CaLaYGe9 (Pnma) by ML-r²SCAN => ΔH_f -0.44 eV per atom
Ca2Pt3Rh4 (#69) by ML-r²SCAN => ΔH_f -0.48 eV per atom
YZrGa3 (#71) by ML-r²SCAN => ΔH_f -0.70 eV per atom
LaPd2 (#191) by ML-r²SCAN => ΔH_f -0.81 eV per atom
Li2BeGe3Te2O12 (#19) by ML-r2SCAN+rVV10 => ΔH_f -1.84 eV per atom
Tl2RhIrS4 (R-3m) by ML-r²SCAN => ΔH_f -0.48 eV per atom
Ge2O3 (#148) by ML-r2SCAN+U => ΔH_f -1.62 eV per atom
AmRh2AuO6 (#83) by ML-r²SCAN => ΔH_f -1.34 eV per atom
La11Y5O24 (#5) by ML-r2SCANh => ΔH_f -3.78 eV per atom
Cs2TlBr3 (C2/m) by ML-r2SCAN+rVV10 => ΔH_f -1.64 eV per atom
Pd4Ag5 (I4/mmm) by ML-r²SCAN => ΔH_f -0.06 eV per atom
Y6Nb3Ge7Ga2 (C2/m) by ML-r²SCAN => ΔH_f -0.81 eV per atom